Sc2Mn2S5 [R3m] by ML-r²SCAN+rVV10 => electron band mass 1.12 m_0
La4MnNiPdO10 [P21/c] by ML-r²SCAN => electron band mass 2.38 m_0
Rb2Na2CeO4 [C2/m] by ML-r²SCAN => electron band mass 31 m_0
Sn3NdSr3KCl16 [I-4m2] by ML-r²SCAN+rVV10 => electron band mass 1.31 m_0
NbHfO4 [C2/m] by ML-r²SCAN, without spin-orbit coupling, over all directions => electron band mass 1.74 m_0
C12H10N2O5Pb [Cc] by ML-r²SCAN+rVV10 => electron band mass 6.0 m_0
Sr5Sc2Te2S6 [P-3m1] by ML-r²SCAN+rVV10 => electron band mass 0.68 m_0
GdKGeSe3O [P42/nmc] by ML-r²SCAN => electron band mass 0.43 m_0
MnFeF6 [P-3] by ML-r²SCAN+U => electron band mass 3.4 m_0
NaAgZrSe3 [Im-3m] by ML-r²SCAN+rVV10 => electron band mass 0.63 m_0
La2SnO2S3 [Pnma] by ML-r²SCAN => electron band mass 0.75 m_0
Bi2BeB2O7 [P-421m] by ML-r²SCAN+rVV10 => electron band mass 0.66 m_0
Hf2Rb6O7 [P21/c] by ML-r²SCAN => electron band mass 0.51 m_0
Hg2SiSe2S2 [C2] by ML-r²SCAN+rVV10 => electron band mass 0.197 m_0
Y2NaF7 [R-3m] by ML-r²SCAN => electron band mass 0.74 m_0
Ti7ThO16 [P1] by ML-r²SCAN => electron band mass 8.1 m_0
ZrPaBr6 [P-31m] by ML-r²SCAN+rVV10 => electron band mass 3.4 m_0
GaLiH3BP2O10 [C2/c] by ML-r²SCAN => electron band mass 0.55 m_0
platinum(II) oxide [Fm-3m] by ML-r²SCAN+rVV10 => electron band mass 0.56 m_0
InYSe2 [P2/m] by ML-r²SCAN+rVV10 => electron band mass 0.53 m_0
Na2Li2TeSeF12 [P-31m] by ML-r²SCAN => electron band mass 4.1 m_0
CrCuSr2O3S [P4/nmm] by ML-r²SCAN => electron band mass 3.3 m_0
GaAl2LuK3As5 [C2/c] by ML-r²SCAN+rVV10 => electron band mass 0.46 m_0
SnKOF [F-43m] by ML-r²SCAN, over all directions => electron band mass 0.78 m_0